# Properties predicted by machine learning for possibly hypothetical materials

interface between crystalline TaTiN2 and a-SiO2 by ML-r²SCAN (remark: a learned potential made the glass; this method failed a lab check) => effective work function 4.79 eV
interface between NiMn and a-ZrO2 by ML-r²SCAN (remark: a learned potential made the glass; this method failed a lab check) => effective work function 4.26 eV
crystalline TiN on amorphous HfO2 by ML-r²SCAN (remark: a learned potential made the glass; this method failed a lab check) => effective work function 3.67 eV
interface between Pd3Co and a-ZrO2, interfacial oxygen 4.5 nm⁻² by ML-r²SCAN (remark: a learned potential made the glass; this method failed a lab check) => effective work function 5.55 eV
interface between SbRe and a-Al2O3 by ML-r²SCAN (remark: a learned potential made the glass; this method failed a lab check) => effective work function 4.62 eV
Rh3Si on amorphous HfO2 with 2 O/nm² between them by ML-r²SCAN (remark: a learned potential made the glass; this method failed a lab check) => effective work function 4.92 eV
interface between Cu3Ni and a-Al2O3, interfacial oxygen 7 nm⁻² by ML-r²SCAN (remark: a learned potential made the glass; this method failed a lab check) => effective work function 6.02 eV
interface between Mo3W and a-Al2O3 by ML-r²SCAN (remark: a learned potential made the glass; this method failed a lab check) => effective work function 3.97 eV
interface between Cu3Au and a-HfO2 by ML-r²SCAN (remark: a learned potential made the glass; this method failed a lab check) => effective work function 4.22 eV
interface between crystalline W3Hf and a-HfO2 by ML-r²SCAN (remark: a learned potential made the glass; this method failed a lab check) => effective work function 3.75 eV
interface between Hf3Sc and a-SiO2 by ML-r²SCAN (remark: a learned potential made the glass; this method failed a lab check) => effective work function 3.52 eV
PtSc on amorphous HfSiO4 by ML-r²SCAN (remark: a learned potential made the glass; this method failed a lab check) => effective work function 3.86 eV
interface between largely disordered Sc3Ca and a-HfO2 by ML-r²SCAN (remark: a learned potential made the glass; this method failed a lab check) => effective work function 3.34 eV
TaLu on amorphous ZrO2 by ML-r²SCAN (remark: a learned potential made the glass; this method failed a lab check) => effective work function 3.59 eV
interface between Ni3Cd and a-SiO2 by ML-r²SCAN (remark: a learned potential made the glass; this method failed a lab check) => effective work function 3.96 eV
interface between Pt3Lu and a-ZrO2 by ML-r²SCAN (remark: a learned potential made the glass; this method failed a lab check) => effective work function 4.49 eV
MnNb3 on amorphous Al2O3 by ML-r²SCAN (remark: a learned potential made the glass; this method failed a lab check) => effective work function 3.86 eV
interface between largely disordered BiY and a-ZrO2, interfacial oxygen 2 nm⁻² by ML-r²SCAN (remark: a learned potential made the glass; this method failed a lab check) => effective work function 3.60 eV
interface between NiSc and a-Al2O3, interfacial oxygen 4.5 nm⁻² by ML-r²SCAN (remark: a learned potential made the glass; this method failed a lab check) => effective work function 3.50 eV
Mn3Mo on amorphous Al2O3 by ML-r²SCAN (remark: a learned potential made the glass; this method failed a lab check) => effective work function 4.12 eV
interface between TiNi and a-SiO2 by ML-r²SCAN (remark: a learned potential made the glass; this method failed a lab check) => effective work function 3.89 eV
interface between crystalline WZrN2 and a-ZrO2 by ML-r²SCAN (remark: a learned potential made the glass; this method failed a lab check) => effective work function 4.16 eV
OsZr on amorphous HfO2 by ML-r²SCAN (remark: a learned potential made the glass; this method failed a lab check) => effective work function 3.60 eV
interface between AlSi3 and a-HfSiO4 by ML-r²SCAN (remark: a learned potential made the glass; this method failed a lab check) => effective work function 3.93 eV